According to ML-HSE06+SOC, the Ga0.4375In0.5625As/In0.4375Al0.4375Ga0.125As heterojunction grown on In0.3125Ga0.6875Sb(001) (remark: this method failed a lab check) has a conduction band lineup (In0.4375Al0.4375Ga0.125As measured from In0.5625Ga0.4375As) of 0.47 eV.
According to ML-HSE06+SOC, the In0.1875Al0.6875Ga0.125As0.375P0.625/aluminum arsenide heterojunction grown on GaAs(110) (remark: this method failed a lab check) has a conduction band lineup (AlAs measured from In0.1875Al0.6875Ga0.125As0.375P0.625) of -0.01 eV.
At the ML-HSE06+SOC level, In0.0625Ga0.9375P/In0.125Ga0.875As on GaAs(001) (remark: this method failed a lab check) shows a conduction band lineup (In0.125Ga0.875As measured from In0.0625Ga0.9375P) of -0.22 eV.
At the ML-HSE06+SOC level, the Al0.3125In0.6875As/gallium antimonide heterojunction grown on Al0.5Ga0.5Sb(001) (remark: this method failed a lab check) shows a conduction band lineup (GaSb measured from In0.6875Al0.3125As) of 0.50 eV.
At the ML-HSE06+SOC level, the Ga0.3125In0.6875As/In0.6875Ga0.3125As0.5P0.5 heterojunction grown on InP0.75Sb0.25(001) (remark: this method failed a lab check) shows a conduction band lineup (In0.6875Ga0.3125As0.5P0.5 measured from In0.6875Ga0.3125As) of 0.25 eV.
At the ML-HSE06+SOC level, the aluminum arsenide/Ga0.125In0.875P heterojunction grown on GaAs(001) (remark: this method failed a lab check) shows a conduction band lineup (In0.875Ga0.125P measured from AlAs) of -0.26 eV.
According to ML-HSE06+SOC, the GaSb0.3125As0.6875/Ga0.25In0.75P heterojunction grown on GaAs(001) (remark: this method failed a lab check) has a conduction band lineup (In0.75Ga0.25P measured from GaAs0.6875Sb0.3125) of -0.11 eV.
At the ML-HSE06+SOC level, the Ga0.5Al0.5Sb/In0.0625Al0.25Ga0.6875As0.4375Sb0.5625 heterojunction grown on InP(001) (remark: this method failed a lab check) shows a conduction band lineup (In0.0625Al0.25Ga0.6875As0.4375Sb0.5625 measured from Al0.5Ga0.5Sb) of -0.19 eV.
According to ML-HSE06+SOC, the indium phosphide/Al0.8125Ga0.1875As0.375Sb0.625 heterojunction grown on Ge(110) (remark: this method failed a lab check) has a conduction band lineup (Al0.8125Ga0.1875As0.375Sb0.625 measured from InP) of 0.13 eV.
According to ML-HSE06+SOC, the Sn0.125Ge0.875/Ge0.65625Si0.34375 heterojunction grown on Ge(001) (remark: this method failed a lab check) has a conduction band lineup (Si0.34375Ge0.65625 measured from Ge0.875Sn0.125) of -0.10 eV.
According to ML-HSE06+SOC, the In0.75Ga0.25As0.875Sb0.125/In0.1875Al0.8125As0.125Sb0.875 heterojunction grown on GaSb(001) (remark: this method failed a lab check) has a conduction band lineup (In0.1875Al0.8125As0.125Sb0.875 measured from In0.75Ga0.25As0.875Sb0.125) of 1.38 eV.
At the ML-HSE06+SOC level, the gallium arsenide/MgSe0.4375S0.5625 heterojunction grown on Ge(110) (remark: this method failed a lab check) shows a conduction band lineup (MgS0.5625Se0.4375 measured from GaAs) of 0.45 eV.
According to ML-HSE06+SOC, the silicon/Ge0.25Si0.75 heterojunction grown on Ge(001) (remark: this method failed a lab check) has a conduction band lineup (Si0.75Ge0.25 measured from Si) of 0.20 eV.
According to ML-HSE06+SOC, the Al0.8125In0.1875Sb/AlSb0.9375As0.0625 heterojunction grown on In0.8125Al0.1875As(001) (remark: this method failed a lab check) has a conduction band lineup (AlAs0.0625Sb0.9375 measured from In0.1875Al0.8125Sb) of 0.03 eV.
At the ML-HSE06+SOC level, the Al0.25In0.75P/indium arsenide heterojunction grown on InP(001) (remark: this method failed a lab check) shows a conduction band lineup (InAs measured from In0.75Al0.25P) of -0.81 eV.
According to ML-HSE06+SOC, the In0.1875Al0.8125As0.6875P0.3125/InAs0.625P0.1875Sb0.1875 heterojunction grown on GaAs(001) (remark: this method failed a lab check) has a conduction band lineup (InAs0.625P0.1875Sb0.1875 measured from In0.1875Al0.8125As0.6875P0.3125) of -0.63 eV.